Estimated by a model fitted to DFT

compound; symmetry; system; method; result
β-carborundum; -; Sb_C–H_i pair; estimated HSE06; binding energy of the complex for Sb_C• + H_i′ -> (Sb_C-H_i)× (isolated defects minus complex) 0.85 eV
rutile tin(IV) oxide; -; Mo_Sn–Mo_Sn pair; ML-HSE06; binding energy of the complex for Mo_Sn× + Mo_Sn• -> (Mo_Sn-Mo_Sn)• (isolated defects minus complex) 0.51 eV
wurtzite GaN; P63mc; Y on Ga's site next to interstitial H; ML-estimated HSE06; binding energy of the complex for Y_Ga× + H_i′ -> (Y_Ga-H_i)′ (isolated defects minus complex) 0.55 eV
C-type scandium(III) oxide; -; Li_Sc–Zr_Sc pair; estimated HSE06; binding energy of the complex for Li_Sc′′ + Zr_Sc′ -> (Li_Sc-Zr_Sc)′′′ (isolated defects minus complex) -0.18 eV
quartz-type germanium oxide; -; C_O–Cu_i pair; surrogate HSE06; binding energy of the complex for Fermi level at the host's own trapped hole's level (isolated defects minus complex) -1.99 eV
diamond-cubic Ge; Fd-3m; Bi on Ge's site next to interstitial K; surrogate HSE06; binding energy of the complex for Bi_Ge• + K_i• -> (Bi_Ge-K_i)•• (isolated defects minus complex) -0.24 eV
alpha-aluminium oxide; -; F_O–Sr_Al pair; ML-estimated HSE06; binding energy of the complex for neutral defects (isolated defects minus complex) 8.01 eV
cadmium(II) telluride; -; B_Cd–N_i pair; estimated HSE06; binding energy of the complex for n-type limit, EF = Ec (isolated defects minus complex) 1 eV
bixbyite indium sesquioxide; Ia-3; Ca_In–W_In pair; ML-HSE06; binding energy of the complex for neutral defects (isolated defects minus complex) 3.34 eV
α-quartz silicon(IV) oxide; -; Si vacancy next to a vanadium interstitial; ML-estimated HSE06; binding energy of the complex for V_Si′ + vanadium_i• -> (V_Si-vanadium_i)× (isolated defects minus complex) 6.22 eV
zinc telluride; -; Cu_Zn–Co_i pair; ML-predicted HSE06; binding energy of the complex for Cu_Zn× + Co_i• -> (Cu_Zn-Co_i)• (isolated defects minus complex) 0.26 eV
indium monophosphide; -; Al_In–O_P pair; estimated HSE06; binding energy of the complex for EF = Ev + Eg/2 (isolated defects minus complex) 0.28 eV